Surrogate-model predictions

monoclinic HfO2, Nb on Hf's site next to Ta on Hf's site; estimated HSE06 (remark: shallow levels aren't counted); ε(+1/0) above the valence band maximum 4.25 eV
4H-SiC, Al_Si-Sn_Si pair; ML-estimated HSE06 (remark: shallow levels aren't counted); 0/-1 transition level relative to the CBM (downward) 2.91 eV